formula  symmetry  theory  result
Na3Y2P3O12  No. 15  ML-r²SCAN  electronic permittivity by r2SCAN 2.7
KHCO2  Cmcm  ML-r2SCANh  electronic permittivity 2.2
C13H14N2O3S  No. 2  ML-HSE06, on the structure from r2SCAN+U  electronic permittivity 2.9
Ba5LiGa2N3F8  P1  ML-HSE06  electronic permittivity 3.3
In3K6Te3O5  No. 5  ML-r²SCAN  electronic permittivity 4.0
InB4RhO9  No. 5  ML-HSE06  electronic permittivity 3.5
AlMn2Ag5F12  No. 1  ML-HSE06, on the structure from r2SCAN+U  electronic permittivity 2.7
ZnP6N12H4  No. 64  ML-r²SCAN  electronic permittivity 3.9